Machine-learning estimates for possibly hypothetical materials (not simulated directly):

At the ML-DFT-r2SCAN level, a triclinic Ca11S6Cl4O25(110) slab (P1, triclinic) shows an ionization energy of 5.96 eV. At the ML-DFT-r2SCAN level, an orthorhombic lead metagermanate(001) slab (P2_12_12_1, orthorhombic) shows an ionization energy of 6.10 eV. At the ML-r2SCAN+rVV10 level, the (0001) surface of Hf2TeO6 (P-31m) shows an ionization energy of 6.07 eV. According to ML-DFT-PBEsol, the (100) surface of HgCoGeO4(OH) (Pnma) has an ionization energy of 6.11 eV. At the ML-r2SCAN+U level, a monoclinic CaAcMnNbO6(010) slab (Pc, monoclinic) shows an ionization energy of 4.91 eV. According to ML-r2SCAN+rVV10, a monoclinic SrZrSn4P2O14(10-1) slab (C2/m, monoclinic) has an ionization energy of 5.68 eV. According to ML-DFT-r2SCAN, the (010) surface of LaVO4 (Cmc21) has an ionization energy of 6.89 eV. At the ML-DFT-r2SCAN level, the (11-20) surface of Zn2Ga2Al2As4TeS (P3m1) shows an ionization energy of 5.41 eV. According to ML-r2SCAN+rVV10, a tetragonal CaZn2SiSn2As6(110) slab (I4/mcm, tetragonal) has an ionization energy of 4.60 eV. According to ML-r2SCAN+rVV10, a trigonal Rb2Sr4S5(0001) slab (P-3m1, trigonal) has an ionization energy of 1.76 eV. According to ML-DFT-r2SCAN, the (1-10) surface of V24FeZr5O36 (P-1) has an ionization energy of 2.67 eV. According to ML-DFT-r2SCAN, a cubic strontium monotelluride(100) slab (Pm-3m, cubic) has an ionization energy of 5.68 eV.